Formula & Symmetry & System & Method & Remark & Result \\
\hline
a-Si$_{0.53}$Al$_{0.47}$O$_{0.36}$N$_{0.93}$ & - & - & ML-r2SCAN with HSE06's shift & a learned potential made the glass; this method failed a lab check & estimated Tauc gap 4.7 eV \\
cubic Cu$_{3}$Y$_{3}$Sb$_{4}$ & I-43d & Li interstitial & an ML model of the study of a defect (r2SCAN+rVV10, against HSE06's band edges) & further charges may be stable & defect's formation energy in mid-gap, under the growth that favours it 1.8 eV \\
cubic CaO (burnt lime) & Fm-3m & (2 1 1)-oriented surface & an ML model of the study of adsorption in HSE06+D4 (starting from r2SCAN's structures) & - & adsorption energy of F by HSE06+D4 -0.2 eV \\
rhombohedral Ti$_{2}$ScCsO$_{6}$ & R-3 & - & ML-PBE0 & - & static dielectric constant 16 \\
amorphous Si33Ca30Al22Ge15 oxide & - & - & ML-r²SCAN & a learned potential made the glass & static dielectric constant 8 \\
film of Ti$_{0.9}$La$_{0.1}$O$_{1.95}$ on 1L-MoS$_{2}$ & - & - & ML-r2SCAN with hybrid band edges & a learned potential made the glass; this method failed a lab check & electron barrier 0.7 eV \\
amorphous Ti45Hf24Sr16Ta15 oxide & - & - & ML-r²SCAN & a learned potential made the glass & static dielectric constant 21 \\
rhombohedral Al$_{4}$LaGe$_{6}$N$_{9}$ & R-3m & - & ML-r²SCAN & - & hole mass 0.8 m_e \\
1L-ZrS$_{2}$/iridium(100) & - & - & ML-r2SCAN+rVV10 with HSE06 band edges & this method failed a lab check & electron barrier 0.7 eV \\
orthorhombic Mn$_{3}$Ti (0 1 0) surface & Immm & - & ML-r²SCAN & - & surface energy 1.9 J/m2 \\
RbCu2Sc3O6 & R-3m & - & ML-r2SCAN, quasi-harmonic to first order & - & mean linear thermal expansion at 300 K by r2SCAN 7 10⁻⁶/K \\
tetragonal Be$_{4}$MgSe$_{5}$ & I-4m2 & temperature: 300 & ML-r2SCAN+rVV10 & - & mean lattice thermal conductivity with one isotope of each element at 300 K by the Boltzmann equation in r2SCAN 38 W/(m K) \\
tetragonal Mg$_{3}$BN$_{3}$ (magnesium boronitride) & P4/mmm & substitutional Sb on the N site & ML-HSE & further charges may be stable & transition level above valence band (+1/0) 0.4 eV \\
Na₂CoO₂ & C2/c & - & ML-r2SCAN+U & - & shear modulus 26 GPa \\
Mg4NpN4 & C2/m & - & ML-r²SCAN & - & hole mass 2.4 m_e \\
a-Ga$_{2}$O$_{3}$–Na$_{2}$O–P$_{2}$O$_{5}$–BaO (63.1 mol% Ga$_{2}$O$_{3}$, 19.4 mol% Na$_{2}$O, 11.7 mol% P$_{2}$O$_{5}$, 5.8 mol% BaO) & - & - & ML-r²SCAN & a learned potential made the glass & static dielectric constant 9 \\
triclinic Zn$_{6}$Ag$_{47}$Pd (0 0 1) surface & P1 & - & ML-RPBE & - & adsorption energy of OOH by RPBE 3.8 eV \\
rhombohedral Mg$_{2}$HCl$_{3}$ & R-3m & substitutional O on the Cl site & ML-r2SCAN+rVV10 with HSE06 band edges & further charges may be stable & transition level above valence band (+1/0) 1.6 eV \\
monoclinic Sc$_{4}$N$_{2}$S$_{3}$ & C2/m & - & ML-r²SCAN & - & mean electron effective mass 1.1 m_e \\
orthorhombic As$_{2}$O$_{7}$Ge$_{2}$ & Pba2 & - & ML-r2SCAN+rVV10 & without LO-TO splitting & highest zone-center phonon frequency 987 cm-1 \\
a-Ta$_{2}$O$_{5}$–La$_{2}$O$_{3}$–ZrO$_{2}$–TiO$_{2}$ (30 mol% Ta$_{2}$O$_{5}$, 23.8 mol% La$_{2}$O$_{3}$, 24.6 mol% ZrO$_{2}$, 21.5 mol% TiO$_{2}$) & - & - & ML-r2SCAN+rVV10 & a learned potential made the glass & density 6.6 g/cm³ \\
trigonal Sc$_{3}$NiO$_{6}$ & P-3m1 & - & ML-r2SCAN+U & - & shear modulus 62 GPa \\
1L-Sb$_{2}$Te$_{3}$/hafnium ditelluride & - & - & ML-r2SCAN+rVV10 with HSE06 band edges & this method failed a lab check & electron barrier 0.4 eV \\
largely disordered Sn$_{3}$Ir gate electrode on alumina, with 7 O/nm² at the interface & - & - & ML-r²SCAN & a learned potential made the glass; this method failed a lab check & effective work function 4.9 eV \\
tetragonal In$_{2}$ZnSiN$_{4}$ & I-4 & carriers: holes & ML-HSE06 with spin-orbit coupling where it matters, averaged at 300 K, over all directions & - & mean hole mass in HSE06 1.1 mₑ \\
cubic SiCo$_{2}$ & Fd-3m & - & ML-r²SCAN & - & shear modulus 102 GPa \\
rhombohedral MoMgF$_{6}$ & R-3 & - & ML-r2SCAN+U+rVV10 & - & bulk modulus 28 GPa \\
cubic Cd$_{3}$HgSe$_{4}$ & P-43m & Se-on-Hg antisite defect & ML-HSE & further charges may be stable & transition level above valence band (+1/0) 0.4 eV \\
ScFe3Sn5Sb2 & Fmm2 & - & ML-r²SCAN & - & formation energy 0.0 eV/atom \\
cubic SnAl$_{3}$N & Pm-3m & - & ML-r²SCAN & - & plasma frequency 6.0 eV \\
Cr3Fe6Co2Ir13 & Ima2 & - & ML-r²SCAN & - & plasma frequency 2.7 eV \\
Ge3SSe2 & P3m1 & Sb on Ge's site & ML-DD-RSH-CAM & further charges may be stable & transition level above valence band (0/-1) 0.4 eV \\